Compound  Symmetry  Method  Imaginary dielectric function ε$_2$(633 nm)
Y6NiS5  C2/m  ML-DFT (r2SCAN)  7.7